stack with a mixed oxide of scandium (75%) and tantalum (25%) between amorphous SiO2 and amorphous HfO2
functional: ML-r²SCAN
remark: a learned potential made the glass; this method failed a lab check; the HfO2 is largely crystalline
threshold shift: -0.100 V

K2OsBrCl5 (R3m, No. 160)
functional: ML-r2SCAN+rVV10
mean electron effective mass: 7.4 electron masses

melt-quenched amorphous Hf16.2Ti11.7La6.5O65.6
functional: ML-r2SCAN with HSE06's shift
remark: a learned potential made the glass; this method failed a lab check
predicted Tauc gap: 4.41 eV

ZrS2 monolayer on a PtTe electrode
functional: ML-r2SCAN+rVV10 with HSE06 band edges
remark: this method failed a lab check
electron barrier: 0.29 eV